Machine-learning estimates for real and hypothetical materials (not calculations).

Compound, Space group, Case, Theory, HSE06+D4 adsorption energy of sulfur [eV]
Ti5Sn2As2C4, R-3m, (01-12) surface, an ML model of the study of adsorption in HSE06+D4 (starting from r²SCAN's structures), -1.58